In place of calculations or measurements, all entries below give a machine-learned model's estimate of what the named method would yield. Some random noise has been added.

Evaluating the pair binding energy (neutral charge states, negative if unbound) for As at a site normally held by O with an interstitial Pt atom as its nearest neighbour in ZrO2 with ML-predicted HSE06 gives about 3.66 eV.
The ML-predicted HSE06 value of the pair binding energy for a single Ti interstitial next to interstitial O in SnO2 (remark: all defects neutral) is 3.25 eV.
Note that the ML-predicted HSE06 binding energy for a single Fe atom replacing Si adjacent to Sn at a site normally held by Si in SiGe (F-43m) (remark: all defects neutral) is 0.3 eV.
The work of adhesion (energy per area to part the interface into relaxed surfaces, leaving the impurity where the energy is lower) for Pd(111) on polar orthorhombic hafnia-type ZrO2(210) with 2.6 Ti atoms per square nanometre trapped beneath the film (remark: not checked against measurements), according to ML-predicted r2SCAN, is about 1.6 J/m².
ML-predicted HSE06 puts the binding energy (energy released when two neutral defects form a neutral pair) for P occupying one O site directly beside a single Sc interstitial in bixbyite Sc2O3 at about 3.65 eV.
If you need the binding energy (cost of moving the two defects far apart, all species neutral) for a complex of one Cu atom in an interstitial position and the C_P substitutional defect at nearest-neighbour separation in InP, ML-predicted HSE06 gives about 1.3 eV.
ML-predicted r2SCAN puts the relaxed work of separation (impurity left on the energetically preferred surface) for a layer of Pb(001) on a substrate of Ta-ended TaB2(0001) (aluminium diboride structure) with 4.0e14 atoms/cm² of S sandwiched between them (remark: not checked against measurements) at 0.8 J/m2.
Checked the ML-predicted r2SCAN bulk-to-interface segregation energy for one B atom in an interstitial position at the buried interface of Au3Zn-covered Si(111) (remark: an idealized interface) and got about -2.11 eV.
Method: ML-predicted r2SCAN; property: segregation energy; structure: a substitutional B atom sitting between the Mo2C film and the SiGe(001) surface (remark: an idealized interface); value: -0.9 eV.
With the ML-predicted r2SCAN functional, the dopant segregation energy for the Be/SiGe(001) heterointerface hosting one Ta atom in an interstitial position (remark: an idealized interface) works out to -1.8 eV.
Note on the In_Si substitutional defect at the interface that Si(001) forms with Y3Au2 (relaxed from COD 2018283) (remark: an idealized interface): interfacial segregation energy with ML-predicted r2SCAN is -1.7 eV.
